These calculated values have been blurred a little, so none is exact

formula & symmetry & system & theory & remark & result \\
\hline
monoclinic HfO2 & P21/c & Lu replacing a Hf atom paired with substitutional Si on the Hf sublattice & approximate HSE06 & - & binding energy (positive if they attract) (Lu_Hf(-1) + Si_Hf(0) → Lu_Hf–Si_Hf(-1)) 0.36 eV \\
alpha-GaN & - & In on Ga's site next to interstitial Ga & approximate HSE06 & - & binding energy in the neutral charge state 0.24 eV \\
alpha-quartz SiO2 & P3221 & C_O-F_i pair & approximate HSE06 & C_O–F_i can rearrange into a lower defect; F_i can rearrange into a lower defect & complex binding energy, C_O(0) + F_i(-1) → C_O–F_i(-1) 0.72 eV \\